Learned estimates of DFT results for known or invented materials (not first-principles results).

## triclinic Bi$_{4}$H$_{4}$S$_{3}$Se (P$\bar{1}$, #2)
ML-HSE06 hybrid DFT results
predicted E$_{gap}$: 1.77 eV

## Hf(0001)/monolayer Bi$_{2}$Se$_{3}$ junction
ML-r2SCAN+rVV10 results
work per unit area to rigidly separate the interface: 5.18 J/m2

## CdIn35N36 (P3m1), neutral N vacancy, N-rich
ML-r2SCAN meta-GGA results
energy of formation: -0.25 eV

## Li2ZnSnBr6 (P1)
ML-r2SCAN+rVV10 results
electron effective mass: 1.07 m_0

## trigonal Mg$_{5}$STe$_{4}$ (P3m1, #156), (11$\bar{2}$0)-oriented surface
ML-r2SCAN+rVV10 results
ionization energy: 5.96 eV

## monoclinic Ca$_{2}$Co$_{6}$Rh$_{4}$Sb (C2/c, #15), (110)-oriented surface
ML-r2SCAN meta-GGA results
work function φ: 3.26 eV

## trigonal BaMgO$_{8}$Si$_{2}$Sr$_{2}$ (P$\bar{3}$m1, #164), La$_\text{Sr}$ defect
ML-HSE06 hybrid DFT results
remark: further charges may be stable
(+/0) defect level above the top of the valence band: 6.04 eV

## monoclinic As$_{2}$Ga$_{2}$K$_{2}$O (C2/m, #12)
ML-r2SCAN meta-GGA results
remark: without LO-TO splitting
ω$_{max}$(Γ): 669 cm-1